Estimates from a network trained on simulations for materials that may not exist (not simulated directly).

We ran ML-r2SCAN with HSE06 band edges on Al_{Sn} in Sn2MgO5 (Cmcm) (growth conditions most conducive to defect formation) (remark: further charges may be stable) and found that its defect formation energy at mid-gap is 1.66 eV.
We ran ML-r2SCAN+rVV10 with HSE06 band edges on V_{Ba} in AuYBaSe3 (P2_1/m) (growth conditions most conducive to defect formation) (remark: further charges may be stable) and found that its defect formation energy at mid-gap is 0.64 eV.
When S_{Ca} in CdCa3S4 (P4/mmm) (growth conditions most conducive to defect formation) is calculated with ML-r2SCAN+rVV10 with HSE06 band edges (remark: further charges may be stable), the defect formation energy at mid-gap is 2.00 eV.
We ran ML-r2SCAN with HSE06 band edges on Al_{Ge} in BaGeTeO6 (P312) (growth conditions most conducive to defect formation) (remark: further charges may be stable) and found that its defect formation energy at mid-gap is 0.45 eV.
We ran an ML model of the study of a defect (r2SCAN, against HSE06's band edges) on interstitial H in Cs2RbAgTe2 (P-1) (remark: further charges may be stable) and found that its E_form (mid-gap Fermi level, growth conditions favoring the defect) is 1.56 eV.
We ran ML-r2SCAN+rVV10 with HSE06 band edges on N_{S} in Nb2S9 (P-1) (growth conditions most conducive to defect formation) (remark: further charges may be stable) and found that its defect formation energy at mid-gap is 2.33 eV.
We ran ML-r2SCAN+rVV10 with HSE06 band edges on a vanadium-for-Mg substitution in ZnCd2MgTe4 (I-4) (growth conditions most conducive to defect formation) (remark: further charges may be stable) and found that its defect formation energy at mid-gap is 1.06 eV.
We ran ML-r2SCAN with HSE06 band edges on Li on Np's site in Cs2NpTe3 (Cmcm) (in the growth that favours it most) (remark: further charges may be stable) and found that its defect formation energy at mid-gap is 1.16 eV.